Estimates, from a fitted model

For each compound: ML-estimated bulk modulus [GPa]; ML-estimated thermal conductivity [W/(m K)]; ML-estimated highest Raman-active frequency [cm⁻¹]
Sr(BrO₃)₂: 32 1.63 827
cubic Mo₃Al₇ [Im3̄m, No. 229]: 160 7.3 425
SI₄: 10 0.85 350
rhombohedral Ba₃MoTa₀.₀₅Nb₀.₉₅O₈.₅ [R3̄m, No. 166]: 72 1.14 920
CoMoF₆: 18 2.87 623
tetragonal PrPt₃C [P4mm, No. 99]: 170 10.7 559
triclinic Ca(SbF₆)F [P1̄, No. 2]: 21 2.40 670
RbZn6P5O19: 51 2.14 1189
SrTaSe₃: 53 3.25 243
InAu2.76Pt0.24: 130 36.1 158
Co(BrO₃)₂: 24 2.49 926
SbVCr2O8: 160 6.1 865
Sm₆EuO₁₀: 130 2.57 581
Fe₁.₉Ni₁.₁P: 180 6.5 414
Re0.1Ta0.9B2: 330 49.4 842
SrCdP₂O₇: 70 1.64 1181